Estimates, from a fitted model

For each compound: ML-estimated elastic constant C12 [GPa]; ML-estimated shear modulus [GPa]; ML-estimated Debye temperature [kelvins]; ML-estimated polycrystalline bulk modulus [GPa]
Ge₀.₂₅Si₀.₇₅O₂, 15.6 39.3 510 44.6
Li₀.₉Zn₀.₁, 12.0 5.6 293 15.0
KTa₀.₉₆Se₀.₀₄O₃, 94 120 502 185
TaB12, 148 198 861 254
terbium trialuminide, 48.9 49.5 391 75
FeCl₃O₉, 13.9 13.2 266 22.8
NaO4PbTe, 30.6 24.7 262 44.0
CuMg, 58 31.8 341 69
SrTeAsF₇, 24.0 13.4 228 32.0
Mo₃Sb₅.₈₄Te₁.₁₆, 74 62 277 112
manganese disilicide, 71 119 729 152
europium hafnate pyrochlore, 106 93 436 182
Ti₃O₀.₉₅S₀.₀₅, 134 62 431 162
Al0.68In0.12Co6.32W0.88, 167 95 438 207
Cr₀.₃Fe₀.₇, 102 93 484 172
Fe₀.₅₇Cu₀.₄₃, 104 56 376 139